Approximate values: calculated results with some random noise added.

Question: For the Ti–P complex (TiMo–PS) in molybdenite (MoS$_{2}$) (P6$_{3}$/mmc) (remark: P_S–Ti_Mo(-3) may not be converged), what is the lowest energy found at a separation of 3.98 Å relative to the nearest-neighbor pair (charge state -3) in approximate r2SCAN meta-GGA? Answer: about -0.56 eV.
Within approximate r2SCAN meta-GGA, the lowest energy found at a separation of 4.68 Å relative to the nearest-neighbor pair (charge state 0) for the Y–P complex (YZr–PSi) in zircon-type ZrSiO$_{4}$ comes to about 0.3 eV.
Checked the approximate r2SCAN meta-GGA lowest energy found at a separation of 4.68 Å relative to the nearest-neighbor pair (charge state 0) for P on Si's site next to Y on Zr's site in ZrSiO4 (I41/amd) and got about 0.38 eV.
With exchange and correlation described by approximate r2SCAN meta-GGA, the lowest energy found at a separation of 3.85 Å relative to the nearest-neighbor pair (charge state -1) for Ge on Si's site next to In on Si's site in diamond cubic Si (Fd-3m) is about 0.0 eV.
Approximate r2SCAN meta-GGA | Al on Ti's site next to a vacancy of O in rutile TiO2 (P42/mnm) (remark: sensitive to the host's soft mode) | lowest energy found at a separation of 4.08 Å relative to the nearest-neighbor pair (charge state +1) | 0.18 eV
With exchange and correlation described by approximate r2SCAN meta-GGA, the lowest energy found at a separation of 4.83 Å relative to the nearest-neighbor pair (charge state 0) for the Sb–N complex (SbSn–NO) in rutile SnO$_{2}$ (P4$_{2}$/mnm) is 0.59 eV.
The approximate r2SCAN meta-GGA number for the lowest energy found at a separation of 4.71 Å relative to the nearest-neighbor pair (charge state +1) of the Sn–N complex (SnGe–NGe) in Ge-I is about 0.72 eV.
